Surrogate-model predictions

Calculations on an orthorhombic Ag3PS4 (100)/orthorhombic Rb2PtS2 (011) junction with surrogate r2SCAN+rVV10 yield a W_sep of 0.6 J/m2.